Estimates for ideal, clean interfaces

estimated r2SCAN+rVV10 gives hexagonal NdGa$_2$(0001)/tetragonal FePd(101) a work of separation of 3.12 J/m².

estimated r2SCAN+rVV10 predicts that rhombohedral MoB$_2$(10-11)/fcc Ag(111) has a work of separation of 2.46 J/m².

estimated r2SCAN+rVV10 gives monoclinic Li$_3$TaO$_4$(001)/tetragonal LaOF(100) a work of separation of 1.43 J/m².

estimated r2SCAN+rVV10 gives tetragonal MoO$_2$(001)/tetragonal Ta$_2$Ni(101) a work of separation of 3.99 J/m².